Estimates, from a fitted model

Columns: ML-estimated formation enthalpy [eV/atom]; ML-estimated Young modulus [GPa]; ML-estimated bulk modulus K [GPa]
Sr2CrO5 is -2.67, 71, 58
SrCS3 is -1.07, 36.7, 33.3
Sn0.85B0.15Pt2 is -0.44, 130, 195
BaH4SeO6 is -1.48, 33.9, 30.6
ordered Al0.5Ga0.5 is -0.04, 77, 67
Ba0.13Fe0.87O is -1.69, 128, 125
Pb3FeCs4O7 is -1.45, 36.6, 32.4
Sc2Se3 is -1.91, 82, 56